# Neural-network predictions for possibly hypothetical materials (not first-principles results)

Calculations on CaNb2O6 [C2221] with ML-DFT-HSE06 yield a predicted band-gap energy of 4.54 eV.

With ML-DFT-HSE06, we obtain for HgNaKSiS₄ [P2] a predicted band-gap energy of 3.02 eV.

With ML-GW (G0W0@r2SCAN), we obtain for Ga₃VTlYO₉ [R3̄c] a predicted band-gap energy of 4.34 eV.

With ML-HSE06 with spin-orbit coupling, we obtain for W3Se [Pm-3n] a predicted band-gap energy of 0.00 eV.

Calculations on Ag3(HSO4)(SO4) [P1] with ML-DFT-HSE06 yield a predicted band-gap energy of 3.57 eV.

With ML-DFT-HSE06, we obtain for Ba₄Ge₃O₁₀ [I4/mmm] a predicted band-gap energy of 1.99 eV.

Calculations on LaCa₄AsTe₄ [I4/m] with ML-DFT-HSE06 yield a predicted band-gap energy of 1.48 eV.

Calculations on NH₄H₂PO₂ [Cmme] with ML-DFT-HSE06 yield a predicted band-gap energy of 6.67 eV.

Calculations on BiRb₂K₂Fr₂Sb [C2] with ML-GW (G0W0@r2SCAN) yield a predicted band-gap energy of 0.97 eV.

Calculations on Mo5O14F2 [Cm] with ML-DD-r2SCANH with spin-orbit coupling yield a predicted band-gap energy of 3.72 eV.

Calculations on ScHfUPd6 [P-31c] with ML-DFT-HSE06 yield a predicted band-gap energy of 0.00 eV.

With ML-DFT-HSE06, we obtain for calcium tungsten oxide (Ca₇W₄O₁₉) [C2/m] a predicted band-gap energy of 4.07 eV.

Calculations on WSnNiCaO₆ [R3m] with ML-DFT-HSE06 yield a predicted band-gap energy of 3.09 eV.

With ML-DFT-HSE06, we obtain for SnZrSiO₆ [C2/m] a predicted band-gap energy of 4.71 eV.

Calculations on manganese gold oxide (Mn₅Au₂O₁₂) [C2/m] with ML-DFT-HSE06 yield a predicted band-gap energy of 1.79 eV.

Calculations on zinc gallium rhodium oxide (ZnGaRhO₄) [P4/nmm] with ML-DFT-HSE06 yield a predicted band-gap energy of 2.71 eV.